We used a machine-learned model to estimate what the named method would give for every value below; these are not calculations or measurements. Some random noise has been added.

As for Al occupying one Si site at an interface site in the CaGe/Si(110) stack (remark: an idealized interface), the bulk-to-interface transfer energy (dopant energy at the best interface site minus that in the semiconductor) with estimated r2SCAN comes out at -1.0 eV.
We consider a complex of the N-on-Se substitution and the As-on-Se substitution at nearest-neighbour separation in zinc-blende ZnSe (remark: all defects neutral), for which the estimated HSE06 defect-pair binding energy is 0.88 eV.
At the estimated HSE06 level, the neutral-state binding energy for monolayer WSe2 with one C atom in place of a host Se atom sitting right next to one Hf atom adsorbed on the sheet is 2.7 eV.
For reference, the estimated HSE06 pairwise binding energy for the 1NN complex of the O-on-As substitution with the Au interstitial in zinc-blende AlAs (remark: all defects neutral) is 1.81 eV.
Turning to the O interstitial paired with the Sc-on-Ca substitution at nearest-neighbour distance in fluorite CaF2, the estimated HSE06 neutral binding energy (referenced to the two isolated neutral defects, positive if pairing is favoured) amounts to 5.7 eV.
